Estimated by a model fitted to DFT

Q: What does ML-predicted r2SCAN+rVV10 give for Pm-3m NbIr3(111) on I4/mcm Ta5Si3(101)?
A: The work of separation is 5.13 J/m².

Q: What does ML-predicted r2SCAN+rVV10 give for NbAs2(20-1) covered by Hf(0001)?
A: The work of separation is 3.69 J/m².

Task: estimate the ML-predicted r2SCAN+rVV10 result for Pm-3m ScAl3(111) on Fm-3m ThN(111).
Answer: work of separation 2.61 J/m²

Task: estimate the ML-predicted r2SCAN+rVV10 result for Ca2Al2O5(010) covered by Cr3C2(001) (remark: this method failed a lab check: work of separation).
Answer: work of separation 2.14 J/m²

Task: estimate the ML-predicted r2SCAN+rVV10 result for Zr3GeO8(001) covered by Nb(100) (remark: this method failed a lab check: work of separation).
Answer: work of separation 3.18 J/m²

Q: What does ML-predicted r2SCAN+rVV10 give for HfPdSn(100) covered by BaS(100)?
A: The work of separation is 1.4 J/m².

Q: What does ML-predicted r2SCAN+rVV10 give for CuS2(100) covered by PrPt2(110)?
A: The work of separation is 2.66 J/m².

Q: What does ML-predicted r2SCAN+rVV10 give for TiO2(110) (P4_2/mnm) covered by LiAlGe(110)?
A: The work of separation is 0.97 J/m².

Q: What does ML-predicted r2SCAN+rVV10 give for Mo5Si3(110) covered by SmRh(110)?
A: The work of separation is 3.46 J/m².

Task: estimate the ML-predicted r2SCAN+rVV10 result for SrS2(001) covered by TmAu(111) (remark: this method failed a lab check: work of separation).
Answer: work of separation 2.53 J/m²

Q: What does ML-predicted r2SCAN+rVV10 give for InGaAs2(100) [zincblende (110)] covered by HfB12(110) (remark: this method failed a lab check: work of separation)?
A: The work of separation is 2.11 J/m².

Q: What does ML-predicted r2SCAN+rVV10 give for Sr3V2O8(0001) covered by CoSi2(111) (remark: this method failed a lab check: work of separation)?
A: The work of separation is 0.6 J/m².

Task: estimate the ML-predicted r2SCAN+rVV10 result for Pmmn Ag3Sn(100) on Pm-3m PrHg(110).
Answer: work of separation 1.79 J/m²

Q: What does ML-predicted r2SCAN+rVV10 give for Nb3Al2C(110) covered by Mo3Te4(01-12)?
A: The work of separation is 1.83 J/m².

Task: estimate the ML-predicted r2SCAN+rVV10 result for Cr2O3(0001) covered by Bi2Te2S(0001).
Answer: work of separation 0.51 J/m²

Task: estimate the ML-predicted r2SCAN+rVV10 result for FePt(101) covered by Ti2GaC(10-10).
Answer: work of separation 2.25 J/m²

Q: What does ML-predicted r2SCAN+rVV10 give for TaN(10-10) (P-62m) covered by Ru(10-10)?
A: The work of separation is 4.65 J/m².

Q: What does ML-predicted r2SCAN+rVV10 give for Sn2S3(001) covered by GeS(100)?
A: The work of separation is 0.29 J/m².

Task: estimate the ML-predicted r2SCAN+rVV10 result for P63/mmc Ti2AlC(0001) on Fm-3m NbC(100).
Answer: work of separation 4.07 J/m²

Q: What does ML-predicted r2SCAN+rVV10 give for KMgH3(110) covered by AgScO2(0001)?
A: The work of separation is 1.76 J/m².

Q: What does ML-predicted r2SCAN+rVV10 give for P6/mmm YSi2(11-20) on Fm-3m NiSi2(110)?
A: The work of separation is 1.46 J/m².

Q: What does ML-predicted r2SCAN+rVV10 give for P-3m1 SrZn2P2(0001) on F-43m BeS(111)A?
A: The work of separation is 0.6 J/m².

Q: What does ML-predicted r2SCAN+rVV10 give for P63/mmc Lu(10-10) on Pm-3m NbRh3(100)?
A: The work of separation is 4.84 J/m².

Task: estimate the ML-predicted r2SCAN+rVV10 result for NdGa2(0001) covered by TiSb2(112).
Answer: work of separation 2.34 J/m²

Task: estimate the ML-predicted r2SCAN+rVV10 result for Sr3Sn2O7(100) covered by BeS(110).
Answer: work of separation 0.41 J/m²

Q: What does ML-predicted r2SCAN+rVV10 give for Ta4N5(100) covered by 1T'-MoTe2(001)?
A: The work of separation is 0.98 J/m².

Q: What does ML-predicted r2SCAN+rVV10 give for Pm-3m NbRh3(111) on Pnma SrCaGe(001) (remark: this method failed a lab check: work of separation)?
A: The work of separation is 2.37 J/m².

Q: What does ML-predicted r2SCAN+rVV10 give for KErTe2(10-14) covered by IrSb3(110)?
A: The work of separation is 0.76 J/m².

Q: What does ML-predicted r2SCAN+rVV10 give for Co2MnSn(100) covered by Au(111)?
A: The work of separation is 3.11 J/m².

Task: estimate the ML-predicted r2SCAN+rVV10 result for MnF2(100) covered by Mg2SiO4(100).
Answer: work of separation 0.79 J/m²

Q: What does ML-predicted r2SCAN+rVV10 give for AlB2(0001) covered by ZrSi(010)?
A: The work of separation is 2.99 J/m².

Task: estimate the ML-predicted r2SCAN+rVV10 result for tetragonal HfO2(001) covered by TiAl3(101) (remark: this method failed a lab check: work of separation).
Answer: work of separation 2.07 J/m²